The following values are all machine-learning estimates of the named functional's results, rather than calculations or measurements. Some random noise has been added.

If ML-HSE is used for interstitial C next to interstitial Zn in diamond-cubic Ge (Fd-3m), the resulting E_b for neutral pair from neutral constituents (energy released on pairing) is 1.7 eV.
In ML-r²SCAN, the relaxed interfacial work of separation associated with an interface holding an amount of O equivalent to 0.39 ML between CuAu(101) and Co2Si-type Ni$_2$Si(210) (remark: not checked against measurements) is 1.02 J m⁻².
The predicted film-substrate work of separation (including relaxation, with the impurity remaining on the surface where it is more stable) for Ru(0001)/Zr-terminated orthorhombic perovskite-type CaZrO$_3$(010) with 0.60 ML of F between film and substrate (remark: not checked against measurements), using ML-r²SCAN, is 1.4 J m⁻².
When the Ge-on-Si substitution where Y (hcp) meets Si(111) (remark: an idealized interface) is treated with ML-r²SCAN, the interface segregation energy is -0.32 eV.
Our ML-HSE estimate of the binding energy (drop in energy from two distant neutral defects to one neutral pair) for an adsorbed Fe atom directly beside vanadium occupying one W site in ML WS$_2$ is 2.0 eV.
Checked the ML-HSE attachment energy (one extra neutral interstitial joining a neutral cluster, positive if bound) for interstitial Li bound to a dopant-vacancy complex of composition B4V in α-germanium and got 1.8 eV.
ML-r2SCAN+rVV10 puts the work of adhesion (energy per area to part the interface into relaxed surfaces, leaving the impurity where the energy is lower) for the Pt(001)/HfO$_2$(101) (tetragonal zirconia type) junction incorporating B at 0.40 monolayer coverage (remark: this method failed a lab check: a work of adhesion's change between two substrates) at 1.74 J m⁻².
Modelling Mg on a host lattice site at the boundary between Ge(100) and a film of RuB$_2$ (remark: an idealized interface) with ML-r²SCAN, one finds that the interface segregation energy is about -2.2 eV.
For reference, the ML-HSE attachment energy (one extra neutral interstitial joining a neutral cluster, positive if bound) for a single Ta interstitial bound to a vacancy whose nearest neighbours include two B in diamond-cubic Ge (Fd-3m) is about 5.3 eV.
